Please note that all values here are machine-learned estimates of the indicated method's results, not actual calculations or measurements. Some random noise has been added.

At the ML-predicted r2SCAN+rVV10 level, the relaxed separation energy per unit area for an overlayer of Re(0001) on TaN-ended TaN(11-21) (ε-TaN structure) with C at a coverage of 0.44 ML at the buried interface (remark: this method has passed no lab check, and failed one on pairs that react) is 3.4 J/m2.
ML-predicted r2SCAN+rVV10 | the Au(001)-on-ReB2(10-10) (rhenium diboride structure) interface carrying 6.2e14 atoms/cm² of H (remark: this method has passed no lab check, and failed one on pairs that react) | relaxed separation work (lower of the values for leaving the impurity on the film or on the substrate) | about 2.4 J/m²
If you need the relaxed work of adhesion for Sb(0001) in contact with TiSi(210) (FeB structure) across an interface containing Cr at 2/3 monolayer coverage (remark: not checked against measurements), ML-predicted r2SCAN gives about 1.4 J/m².
The ML-predicted r2SCAN+rVV10 prediction for the separation energy per unit area (after relaxation, impurity kept on the side that minimizes the energy) of the Au(001)/β-gallia-type Ga2O3(010) interface after the addition of a sheet density of 6.5e14 F atoms per cm² (remark: this method failed a lab check: a work of adhesion's change between two substrates) is about 2.10 J/m2.
Here the film-substrate work of separation (including relaxation, with the impurity remaining on the surface where it is more stable) for Na(110) on ZrO2(210) (polar orthorhombic hafnia structure) with O impurities at 2.6e14 cm⁻² trapped beneath the film (remark: this method failed a lab check: a work of adhesion's change between two substrates) is given by ML-predicted r2SCAN+rVV10 as 1.8 J/m².
For Na(110) on SnO(001) (litharge structure) with Cl at 10.4 atoms per nm² between them (remark: not checked against measurements), we find the ML-predicted r2SCAN relaxed work of separation to be about 0.5 J/m².
Based on ML-predicted r2SCAN+rVV10, the relaxed separation energy per unit area for Ru(0001)/CrB-type TaB(111) with Cr at a coverage of 2/3 ML between film and substrate (remark: this method has passed no lab check, and failed one on pairs that react) is estimated at 5.9 J/m2.
The relaxed separation energy per unit area for TiN(001) on rock salt-type TaN(110) with H at 0.42 monolayer coverage trapped beneath the film (remark: not checked against measurements), according to ML-predicted r2SCAN, is 0.37 J/m2.
Q: What is the ML-predicted r2SCAN relaxed work of separation (impurity left on the energetically preferred surface) for Ir(111) on CaSnO3(001) (orthorhombic perovskite structure) with an amount of S equivalent to 0.21 ML where the two meet (remark: not checked against measurements)? A: about 0.0 J/m2.
Q: What is the ML-predicted r2SCAN+rVV10 relaxed work of separation (cost per unit area of detaching the film, with the impurity on the more favourable face) for rutile-type IrO2(110) covered first with a sheet density of 5.0e14 S atoms per cm² and then with Ir(001) (remark: this method has passed no lab check, and failed one on pairs that react)? A: 0.9 J/m².
Turning to the Ta(110)/AlF3(10-10) (rhombohedral trifluoride structure) stack with an amount of Cr equivalent to 1/2 ML between the layers (remark: not checked against measurements), the ML-predicted r2SCAN relaxed work of adhesion amounts to about 0.69 J/m2.
Entry for Cr(110) on Na2O(111) (antifluorite structure) with O at 1/2 monolayer coverage trapped beneath the film (remark: not checked against measurements): ML-predicted r2SCAN work of separation after relaxation = about 0.4 J/m².
For Bi(0001)/W-ended WC(0001) (tungsten carbide structure) with 13.7 atoms of C per square nanometre between film and substrate (remark: not checked against measurements), we find the ML-predicted r2SCAN work of separation after relaxation to be about 0.5 J/m².
Checked the ML-predicted r2SCAN relaxed work of adhesion for the Sn(100)/ε-TaN-type TaN(10-11) stack with 6.3 atoms of H per square nanometre between the layers (remark: not checked against measurements) and got 0.8 J/m2.
For Cu(001) in contact with TaN(001) (rock salt structure) across an interface containing 1.2e15 atoms/cm² of C (remark: this method has passed no lab check, and failed one on pairs that react), the work of adhesion (energy per area to part the interface into relaxed surfaces, leaving the impurity where the energy is lower) at the ML-predicted r2SCAN+rVV10 level of theory is 2.19 J/m².
[ML-predicted r2SCAN+rVV10] The relaxed work of adhesion for a film of In(101) on HfO2(101) (tetragonal zirconia structure) with 1.2e15 atoms/cm² of F at the interface (remark: this method failed a lab check: a work of adhesion's change between two substrates) is 1.4 J/m2.
